All results below come from a machine-learned surrogate that estimates what the named method would give; none is a calculation or measurement. Some random noise has been added.

This section concerns a film of La(001) on B-ended aluminium diboride-type TiB2(0001) with S at 0.43 monolayer coverage at the interface (remark: this method has passed no lab check, and failed one on pairs that react), whose relaxed interfacial work of separation in ML-predicted r2SCAN+rVV10 is 4.1 J/m².
Checked the ML-predicted r2SCAN+rVV10 relaxed interfacial work of separation for an overlayer of TiN(001) on rutile-type TiO2(100) with H at an areal density of 4.9 nm^-2 at the buried interface (remark: this method failed a lab check: a work of adhesion's change between two substrates) and got 1.17 J/m².
The binding energy (neutral pair relative to its separate neutral parts, positive if bound) obtained with ML-predicted HSE06 for substitutional Ti on the Zr site adjacent to As occupying one O site in Hf0.5Zr0.5O2 in hafnia's polar orthorhombic form, with Hf and Zr in alternate (001) planes is 1.45 eV.
Property: binding energy (cost of moving the two defects far apart, all species neutral); system: a complex of interstitial Al and Na on the Si sublattice at nearest-neighbour separation in 4H-SiC; ML-predicted HSE06 value: 5.3 eV.
The ML-predicted r2SCAN functional places the work of separation for the Cu(111)/YB6(111) (calcium hexaboride structure) junction incorporating Al at a dose of 2.3e14 cm^-2 (remark: not checked against measurements) at 1.6 J/m2.
The ML-predicted HSE06 pair binding energy (neutral charge states, negative if unbound) for a single Y atom replacing Si and Nb occupying one Si site in adjacent positions in the SiGe lattice is 1.32 eV.
We report the ML-predicted r2SCAN work of separation after relaxation for Os(0001) in contact with CaF2(111) (fluorite structure) across an interface containing a sheet density of 3.4e14 N atoms per cm² (remark: not checked against measurements) as 0.4 J/m2.
Method: ML-predicted r2SCAN; property: segregation energy per atom (most stable interface position minus a position inside the semiconductor); structure: an extra W atom between lattice sites at the boundary between Ge(111) and a film of NiGe (MnP type) (remark: an idealized interface); value: -2.5 eV.
At the ML-predicted HSE06 level, the pair binding strength (energy by which the neutral pair lies below its separate neutral constituents) for a complex of Zr occupying one Ga site and a vacant Ga site at nearest-neighbour separation in β-Ga2O3 is 3.58 eV.
When a single F interstitial at the interface between RuO2 and Si(110) (remark: an idealized interface) is treated with ML-predicted r2SCAN, the segregation energy (minimum dopant energy over interface sites minus its energy within the semiconductor) is -1.5 eV.
